- triclinic C₁₅H₈BrNS₂ (No. 2): ML-r²SCAN+rVV10 average electron effective mass 5.0 m0
- rhombohedral KRb₂Ag₃Sb₂ (No. 166): ML-r²SCAN+rVV10 average electron effective mass 0.30 m0
- triclinic SrCaAgPbF₇ (No. 2): ML-DFT (r2SCAN) average electron effective mass 0.96 m0
- Ca4SbI5 (C2/m): ML-r²SCAN+rVV10 average electron effective mass 0.48 m0